Predictions of a model fitted to DFT

Task: estimate the ML-r2SCAN meta-GGA result for Ag2SnSb15Pd4Au10 (Pmn21).
Answer: B<sub>0</sub> 89 GPa

Q: What does ML-r2SCAN meta-GGA give for monoclinic potassium metazirconate (K<sub>2</sub>ZrO<sub>3</sub>) (C2/m, monoclinic)?
A: The ε(0) is 14.8.

Task: estimate the ML-r2SCAN meta-GGA result for tetragonal Na<sub>2</sub>BaSr<sub>4</sub>O<sub>6</sub> (P4/ncc, tetragonal).
Answer: effective mass (holes) 2.08 m_0

Task: estimate the ML-r²SCAN on a learned potential's paths result for Al diffusion via vacancies in hexagonal aluminium (Al) (P6<sub>3</sub>/mmc, hexagonal) (path: the easiest).
Answer: activation energy for migration 0.57 eV

Q: What does ML-DFT (PBEsol) give for tetragonal SrRuAgP (P4/nmm, tetragonal)?
A: The B<sub>0</sub> is 68 GPa.

Task: estimate the ML-r2SCAN meta-GGA result for a neutral Fe monovacancy in tetragonal Ta<sub>4</sub>Fe<sub>4</sub>Ge<sub>7</sub> (I4/mmm, tetragonal) (Fe-rich).
Answer: E<sub>f</sub> 0.71 eV

Task: estimate the ML-r2SCAN meta-GGA result for tetragonal Ag<sub>6</sub>ZnSb (P4/mmm, tetragonal).
Answer: modulus of rigidity (G) 20.4 GPa

Q: What does ML-r²SCAN with hybrid band edges give for a GaN channel with a Ho<sub>2</sub>O<sub>3</sub> dielectric (remark: a learned potential made the glass; this method failed a lab check; 4f levels left out)?
A: The conduction band offset E<sub>c</sub>(insulator) − E<sub>c</sub>(semiconductor) is 1.23 eV.

Q: What does ML-r²SCAN+rVV10 give for a (211)-oriented orthorhombic NaTlBr<sub>4</sub> surface (Pnma, orthorhombic)?
A: The γ<sub>surf</sub> is 0.18 J/m2.

Task: estimate the ML-r²SCAN+rVV10 result for N:H glass (3 at.% H, mass density 2.771 g cm⁻³) (remark: a learned potential made the glass).
Answer: energy of formation from the elements 0.07 eV/atom

Q: What does ML-HSE06 hybrid DFT give for the (1-12) surface of SrCaMg8O10 (P-1) (from the bulk band edges)?
A: The ionization potential (IP) is 5.22 eV.

Q: What does ML-r²SCAN+rVV10 give for amorphous Ge18Ti39Ag13Se30 (remark: a learned potential made the glass)?
A: The material density is 5.75 g/cm^3.

Q: What does ML-r²SCAN+rVV10 give for a (310)-oriented monoclinic V<sub>2</sub>CrGa<sub>4</sub>NiO<sub>10</sub> surface (C2/c, monoclinic)?
A: The γ<sub>surf</sub> is 1.68 J/m2.

Task: estimate the ML-r2SCAN meta-GGA result for Al<sub>2</sub>O<sub>3</sub> with a largely disordered YCo overlayer (remark: a learned potential made the glass).
Answer: W<sub>sep</sub> (unrelaxed) 3.89 J/m2

Q: What does ML-r²SCAN+rVV10 give for ML GaTe in contact with Tl(10-10)?
A: The W<sub>ad</sub> (unrelaxed) is 0.34 J/m2.

Q: What does ML-r²SCAN+U give for Be4Cd8In10Cu6O5 (P1) (remark: without LO-TO splitting)?
A: The ω<sub>max</sub>(Γ) is 710 cm⁻¹.

Q: What does ML-r2SCAN meta-GGA give for a neutral Se monovacancy in tetragonal CuNiPdSe<sub>4</sub> (I-42m, tetragonal) (Se-rich)?
A: The E<sub>f</sub> is 1.46 eV.

Q: What does ML-r²SCAN+U+rVV10 and HSE06 give for monoclinic V<sub>2</sub>CrAgSe<sub>2</sub>O<sub>12</sub> (C2, monoclinic)?
A: The ε(0) is 13.8.

Q: What does ML-r²SCAN+rVV10 give for Fd-3m PrPt2(110) on Cmcm TaB(010) (remark: this method failed a lab check)?
A: The work of separation W<sub>sep</sub> is 4.31 J/m2.

Task: estimate the ML-r2SCAN meta-GGA result for Al<sub>2</sub>O<sub>3</sub> with a crystalline Ga overlayer (remark: a learned potential made the glass).
Answer: W<sub>sep</sub> (unrelaxed) 0.62 J/m2

Q: What does ML-DD-RSH-CAM give for S-site N in stannite Cu<sub>2</sub>BeSnS<sub>4</sub> (remark: further charges may be stable)?
A: The trap level E<sub>t</sub> − E<sub>v</sub> (0/−) is 1.15 eV.

Task: estimate the ML-r²SCAN+rVV10 result for hafnium lanthanum barium oxide glass (La/(Hf+La+Ba) = 0.21, Ba/(Hf+La+Ba) = 0.19) (remark: a learned potential made the glass).
Answer: Young's modulus E 93 GPa

Q: What does an ML model of a dielectric-dependent hybrid + SOC give for a BaHf<sub>x</sub>Ti<sub>1−x</sub>O<sub>3</sub> (x = 0.75)/BaSnO<sub>3</sub> heterostructure grown on BiIn<sub>0.75</sub>Lu<sub>0.25</sub>O<sub>3</sub>(001) (remark: this method failed a lab check)?
A: The conduction band offset E<sub>c</sub>(second layer) − E<sub>c</sub>(first layer) is -1.66 eV.

Task: estimate the ML-r²SCAN+rVV10 result for silicon aluminum lanthanum oxide glass (Al/(Si+Al+La) = 0.43, La/(Si+Al+La) = 0.07) (remark: a learned potential made the glass).
Answer: material density 2.89 g/cm^3